Surrogate-model predictions for real and hypothetical materials (not calculations)

[ML-HSE06+D3] Ag2FeGeTe4 (I-4): formation energy = -0.07 eV per atom
[ML-r2SCAN] Ru3Ga2Zr (I41md): formation energy = -0.51 eV per atom
[ML-r2SCAN] Ba5Ag2N (Fmmm): formation energy = -0.30 eV per atom
[ML-HSE06] CaZnSn2O6 (R3): formation energy = -1.91 eV per atom
[ML-r²SCAN+rVV10] Al(AsO3)2F (P41): formation energy = -1.98 eV per atom
[ML-r2SCAN] Ba3La12GeTe2O25 (P1): formation energy = -3.14 eV per atom
[ML-rev-vdW-DF2] PdPt4 (C2/m): formation energy = 0.00 eV per atom
[ML-r2SCAN] Tl3GaSb2Te2Se4 (P-1): formation energy = -0.41 eV per atom